Machine-learning estimates for materials that may not exist (not calculations):

Ca8NiCu2 (C2/m, no. 12) / ML-r2SCAN+rVV10 / resistivity–mean free path product along the best axis 21.9 ×10⁻¹⁶ Ω m²
wurtzite-stannite Li2CdGeS4 / ML-r²SCAN / ZPE 45.3 meV/atom